Values estimated by a neural network for known or invented materials (not simulated directly)

With ML-r²SCAN+U, we obtain for trigonal F4FeNbO2 (space group P-3) a formation energy of -2.86 eV/atom.
Calculations on cubic AuMgPdPt (space group F-43m) with ML-r2SCAN meta-GGA yield a formation energy of -0.53 eV/atom.